Surrogate-model predictions

Q: What does ML-hybrid DFT (HSE06) give for Ti replacing Si complexed with vanadium replacing Si in 4H-SiC in P63mc, hexagonal (remark: shallow levels aren't counted)?
A: The (1−/0) defect level above the top of the valence band is 1.99 eV.

Task: estimate the ML-predicted hybrid DFT (HSE06) result for Be replacing Hf complexed with S replacing O in baddeleyite-type HfO2 (remark: shallow levels aren't counted).
Answer: (2−/0) defect level above the top of the valence band 2.8 eV